Estimated by a model fitted to DFT

| compound | method | work of separation [J/m²] |
|---|---|---|
| Cmcm ZrSi2(021) on Pm-3m Ni3Si(111) | ML-r²SCAN+rVV10 | 3.4 |